{"formula": "Y2IrCuGa4", "sg": "Amm2, no. 38", "xc": "ML-r2SCAN", "ρ × λ (best axis) [×10⁻¹⁶ Ω m²]": 13.2}
{"formula": "Ba5LaNi4", "sg": "P4/mmm, no. 123", "xc": "ML-r2SCAN", "ρ × λ (best axis) [×10⁻¹⁶ Ω m²]": 24.4}
{"formula": "Ba2SrSn", "sg": "P2_1/m, no. 11", "xc": "ML-r2SCAN", "ρ × λ (best axis) [×10⁻¹⁶ Ω m²]": 120}
{"formula": "BaScIn2", "sg": "P4/mmm, no. 123", "xc": "ML-r2SCAN", "ρ × λ (best axis) [×10⁻¹⁶ Ω m²]": 15.3}
{"formula": "Ta6InAl6", "sg": "R-3m, no. 166", "xc": "ML-r2SCAN", "ρ × λ (best axis) [×10⁻¹⁶ Ω m²]": 18.3}
{"formula": "CaIrIn3", "sg": "P2_1/m, no. 11", "xc": "ML-r2SCAN", "ρ × λ (best axis) [×10⁻¹⁶ Ω m²]": 13.2}
{"formula": "Ho5PtZn2", "sg": "Pbam, no. 55", "xc": "ML-r2SCAN", "ρ × λ (best axis) [×10⁻¹⁶ Ω m²]": 19.8}
{"formula": "TiAg2Zn5", "sg": "I4/mmm, no. 139", "xc": "ML-r2SCAN", "ρ × λ (best axis) [×10⁻¹⁶ Ω m²]": 14.0}